# Surrogate-model predictions

1. Ni2SiO4 in Pnma, O vacancy: ML-r2SCAN with HSE06 band edges (remark: further charges may be stable) (+1/0) level relative to the valence band maximum 2.17 eV
2. Y2TiO5 in Cmc21: ML-r2SCAN ΔHf -3.71 eV/atom
3. cubic Ga27SbP26 in F-43m, cubic: ML-HSE06 predicted energy gap 1.98 eV
4. P63/mmc Ru(0001) on Pmc21 AlGaN2(100) [wurtzite (11-20)]: ML-r2SCAN+rVV10 with HSE06 band edges (remark: this method failed a lab check) ΦBn 2.00 eV
5. orthorhombic Pr2SiO4Te, Si and Pr on each other's sites, charge: 0: ML-r2SCAN+rVV10 energy cost of swapping two nearby atoms 6.31 eV
6. rhombohedral Mg2In3CrS8 in R-3m, rhombohedral: ML-r2SCAN+rVV10 directionally averaged lattice thermal conductivity κl at 300 K for a monoisotopic composition (Peierls–Boltzmann equation, r2SCAN) 7.5 W/m-K
7. tetragonal BaRuSn4 in I4/mcm, tetragonal: ML-HSE06 predicted energy gap 0.00 eV
8. NbC(100) contact to PtS2 monolayer: ML-r2SCAN+rVV10 with HSE06 band edges (remark: this method failed a lab check) ΦBn 0.70 eV